{"formula": "Rh(001) on K-ended cubic perovskite-type KMgF₃(001)", "xc": "ML-r2SCAN+rVV10 with HSE06 band edges", "ΦBn [eV]": 5.71}
{"formula": "RuAl(110) on thortveitite-type Sc₂Si₂O₇(111)", "xc": "ML-r2SCAN+rVV10 with HSE06 band edges", "ΦBn [eV]": 2.20}
{"formula": "Ti(0001) on ZnGa2O4(001) (spinel structure)", "xc": "ML-r2SCAN+rVV10 with HSE06 band edges", "ΦBn [eV]": 0.25}
{"formula": "Pd(001) on TiO₂(101) (rutile type)", "xc": "ML-r2SCAN+rVV10 with HSE06 band edges", "ΦBn [eV]": 0.85}
{"formula": "Pt₃Sn(111) on thortveitite-type Sc₂Si₂O₇(110)", "xc": "ML-r2SCAN+rVV10 with HSE06 band edges", "ΦBn [eV]": 2.49}
{"formula": "CuPd(110) on rock salt-type CaO(001)", "xc": "ML-r2SCAN+rVV10 with HSE06 band edges", "ΦBn [eV]": 3.01}
{"formula": "Fe(110) on scheelite-type HfGeO₄(001)", "xc": "ML-r2SCAN+rVV10 with HSE06 band edges", "ΦBn [eV]": 2.04}
{"formula": "Cu(111) on BaO-ended BaTiO3(001) (cubic perovskite structure)", "xc": "ML-r2SCAN+rVV10 with HSE06 band edges", "ΦBn [eV]": 2.33}
{"formula": "CuPd(110) on BP(110) (zinc blende structure)", "xc": "ML-r2SCAN+rVV10 with HSE06 band edges", "ΦBn [eV]": 1.36}
{"formula": "CuZn(110) on orthorhombic perovskite-type NaTaO₃(120)", "xc": "ML-r2SCAN+rVV10 with HSE06 band edges", "ΦBn [eV]": 0.13}
{"formula": "Ta(110) on B-type pentoxide-type Ta₂O₅(111)", "xc": "ML-r2SCAN+rVV10 with HSE06 band edges", "ΦBn [eV]": 0.65}
{"formula": "TiN(001) on lithium niobate-type LiTaO₃(101̄0)", "xc": "ML-r2SCAN+rVV10 with HSE06 band edges", "ΦBn [eV]": 0.69}
{"formula": "Y(0001) on monazite-type LaPO₄(010)", "xc": "ML-r2SCAN+rVV10 with HSE06 band edges", "ΦBn [eV]": 2.19}
{"formula": "Bi(0001) on ilmenite-type ZnTiO₃(0001)", "xc": "ML-r2SCAN+rVV10 with HSE06 band edges", "ΦBn [eV]": 2.25}
{"formula": "Cu(001) on rock salt-type MgO(110)", "xc": "ML-r2SCAN+rVV10 with HSE06 band edges", "ΦBn [eV]": 3.09}
{"formula": "CuAu(101) on fluorite-type CdF₂(110)", "xc": "ML-r2SCAN+rVV10 with HSE06 band edges", "ΦBn [eV]": 1.02}